These calculated values have been blurred a little, so none is exact

{"compound": "wurtzite BeO", "system": "Cu_i migration, charge state +1", "method": "approximate HSE06 hybrid DFT", "migration barrier (within the (0 0 1) plane) [eV]": 0.02}